Rough figures, taken from calculations and perturbed at random.

The value we adopt for the approximate r²SCAN migration energy (E$_m$) for three-dimensional transport of interstitial silver diffusion in C (Fd$\bar{3}$m, #227, diamond-cubic, neutral, unpaired electrons: 3) (remark: If the spin changes on the way, to 1 unpaired electrons, the barrier in r2SCAN could be as low as 4.51 eV; If the spin changes on the way, to 1 unpaired electrons, the barrier in HSE06 could be as low as 4.36 eV) is about 6.1 eV.
For the ΔG$_{seg}$ at grain boundaries for Cu with Al in solid solution (850 K), the approximate r²SCAN value is 0.0 eV.
With approximate r2SCAN+rVV10 with HSE06 band edges, the VBO (bottom layer − the top layer) for a bilayer with LaOCl on top of InSe (remark: this method failed a lab check: barrier for holes) is 1.6 eV.
Approximate HSE06 | a $\mathrm{N_{Ge}}$-$\mathrm{Si_{Ge}}$ pair in Ge | E(0/-1) - E$_{VBM}$ | 0.35 eV
The upper bound on the 3D migration barrier obtained with approximate r²SCAN for interstitial hydrogen diffusion in O$_2$Zr (P2$_1$/c, #14, monoclinic, +1 charge state) is 1.70 eV.
At the approximate r²SCAN level, the E$_b$ (positive if bound) for $\mathrm{Zr_{Hf}}^{0}$ + $\mathrm{V_{O}}^{0}$ -> ($\mathrm{Zr_{Hf}}$–$\mathrm{V_{O}}$)$^{0}$ for a $\mathrm{Zr_{Hf}}$-$\mathrm{V_{O}}$ pair in monoclinic HfO$_2$ (P2$_1$/c, #14) is -0.03 eV.
For the unrelaxed work of separation of the V/a-Al$_2$O$_3$ interface (remark: a learned potential made the glass), approximate r²SCAN yields 3.17 J/m^2.
Applied to CoCr$_2$O$_4$(110) on a LaScO$_3$(001) substrate, approximate r2SCAN+rVV10 with HSE06 band edges gives the CBO (film − the substrate) as -1.30 eV.
Here the VBO (film − the substrate) for MgAl$_2$O$_4$(100) on an AgBr(100) substrate is given by approximate r2SCAN+rVV10 with HSE06 band edges as about -2.42 eV.
In the case of a $\mathrm{V_{O}}$-$\mathrm{H_{i}}$ pair in rhombohedral AlLaO$_3$ (R$\bar{3}$c, #167) (remark: the atom fills the vacancy), the metastable E$_{CBM}$ - E(+2/+1) from approximate HSE06 is about 5.3 eV.
Approximate r2SCAN+rVV10 work of separation W$_{sep}$ for BaZnOS(010)/InSbS$_3$(001): about 0.39 J/m^2.
When monoclinic HfO$_2$(11$\bar{1}$) on a hexagonal CdS(10$\bar{1}$0) substrate is treated with approximate r2SCAN+rVV10 with HSE06 band edges, the VBO (film − the substrate) is about -1.5 eV.
Density functional theory with approximate HSE06 (Ansatz, on a learned potential's structure, coarse mesh) puts the segregation energy normalised per defect for a (11$\bar{2}$1) grain boundary in ruthenium doped interstitially with sulfur at position 1 at about -1.11 eV.
For vacancy-assisted diffusion of substitutional indium on tantalum sites in Ta (Im$\bar{3}$m, #229, bcc), the E$_f$^vac expected from approximate r²SCAN is 3.0 eV.
What does approximate LDA (VASP, on a learned potential's structure) give for the segregation energy normalised per defect of the Mo Σ13(510) GB with two O interstitials (sites 1 and 2)? -2.2 eV.
At the approximate r2SCAN+rVV10 with HSE06 band edges level, the VBO (bottom layer − the top layer) for SnSe2 on PbI2 (remark: this method failed a lab check: barrier for holes) is about -0.7 eV.
